hexagonal Sr7H12Br2 [P-6, no. 174], ML-estimated lattice constant c: 6.79 Å (RT)